Learned estimates of DFT results for possibly hypothetical materials (not simulated directly):

Ag9BS6(010) (P1, triclinic)
functional: ML-r2SCAN+rVV10
surface energy σ: 0.49 J/m^2

SrErAl3GeO3N4 (P63mc, hexagonal)
functional: ML-r2SCANh
optical dielectric constant: 4.05

sodium manganese nitride (NaMnN2) (I-42d, tetragonal), V_N migration, path: the easiest
functional: ML-r2SCAN on a learned potential's paths
diffusion barrier: 1.12 eV

glassy Hf0.89La0.1Zr0.01O1.542N0.272
functional: ML-r2SCAN
remark: a learned potential made the glass
ε(0): 21.6

HfMg intermetallic (Fm-3m, cubic)
functional: ML-PBEsol + spin-orbit coupling
resistivity ρ at 300 K: 32.5 μΩ·cm

Ca4Al2Sb2Se3 (R-3m, rhombohedral)
functional: ML-r2SCAN
K_0: 50.7 GPa

InBi(102) (P4/nmm)/ZnO2H2(101) (P212121) contact
functional: ML-r2SCAN+rVV10 with HSE06 band edges
remark: this method failed a lab check
Φ_Bn: 1.41 eV

hafnium iron germanide (HfFeGe) (Pnma, orthorhombic), Fe/Hf site exchange, charge: 0
functional: ML-r2SCAN
ΔE for site exchange of a nearby atom pair: 2.51 eV

interface between WIr3 and AlP(001)
functional: ML-r2SCAN with HSE06 band edges
remark: this method failed a lab check
Φ_Bn: 0.69 eV

Zr3Ti3Mn3V3Sb4 (P-3m1, trigonal)
functional: ML-r2SCAN
K_0: 101 GPa

Pt3Sn(111)/Al2O3(11−20) (corundum type)
functional: ML-r2SCAN+rVV10 with HSE06 band edges
Φ_Bn: 3.69 eV

CuZn(110)/orthorhombic perovskite-structured NaTaO3(120)
functional: ML-r2SCAN+rVV10 with HSE06 band edges
Φ_Bn: 0.13 eV